Surrogate-model predictions

crystal  space group  system  theory  remark  result
Al2O3  R-3c  Ni migration by the interstitial mechanism, corundum, charge +1  ML-estimated r2SCAN  -  activation energy for migration 2.16 eV
monoclinic HfO2  P21/c  selenium substituting for oxygen next to a hafnium interstitial  ML-predicted HSE06  shallow levels aren't counted  E_C − ε(+3/+2) 2.02 eV
wurtzite GaN  P63mc  substitutional Na on the Ga site immediately neighbouring one P atom in place of a host N atom  surrogate HSE06  -  charge-neutral pair binding energy 1.15 eV